Calculated results with some random noise added

- 4H-carborundum, B_C-B_C: approximate HSE06 pairing energy (B_C× + B_C• -> (B_C-B_C)•, isolated defects minus complex) 0.86 eV
- wurtzite gallium mononitride (space group #186), Sc_Ga-F_N: approximate HSE06 trap depth E_c − E_t (0/2+) 1.04 eV
- beta-trisilicon tetranitride, H_i-Si_N: approximate HSE06 pairing energy (Si_N′ + H_i• -> (Si_N-H_i)×, isolated defects minus complex) 2.44 eV
- bixbyite scandium sesquioxide, interstitial vanadium diffusion, q=+2, unpaired electrons: 3: approximate HSE06 3D migration barrier 2.24 eV
- rhombohedral lanthanum aluminium oxide, N_O-Ca_La: approximate HSE06 pairing energy (Ca_La′ + N_O•••• -> (Ca_La-N_O)•••, isolated defects minus complex) 1.91 eV
- monoclinic zirconium(IV) oxide, Y_Zr-Cl_O: approximate HSE06 trap level E_t − E_v (−/0) 4.66 eV
- rhombohedral yttrium oxide fluoride, Pd_i migration, q=0: approximate r2SCAN migration energy in the (0 0 1) plane 1.33 eV
- monoclinic hafnium(IV) oxide, vacancy-mediated Sc diffusion on the Hf sublattice, q=-5: approximate HSE06 (remark: The guest and the vacancy have formal charges of one sign, so they may repel, and be kept together only by the definition) [0 0 1] migration barrier 2.37 eV
- c-elemental silicon, Fe_i-Sn_Si: approximate HSE06 pairing energy (neutral pair from neutral constituents, isolated defects minus complex) -0.5 eV
- wurtzite aluminium nitride (space group #186), Si_Al-O_N: approximate HSE06 pairing energy (O_N′ + Si_Al• -> (O_N-Si_Al)×, isolated defects minus complex) 1.45 eV
- h-boron nitride (space group #194), N_B center: approximate HSE06 (remark: the host may rearrange around N_B(-1)) trap depth E_c − E_t (−/0) -0.05 eV
- hexagonal lanthanum sesquioxide, N_i migration, q=-3: approximate HSE06 migration energy in the (0 0 1) plane 1.14 eV